Surrogate-model predictions

crystal  case  functional  result
monoclinic HfO2  first-neighbour pair formed by substitutional Sc on the Hf site and a single Re atom replacing Hf  ML-predicted HSE06  binding energy (Fermi level at the conduction band's bottom) -0.47 eV
sapphire (aluminium oxide)  complex of interstitial vanadium and hafnium at the aluminum position  ML-predicted HSE06  binding energy (positive if they attract) (between neutral defects) 1.81 eV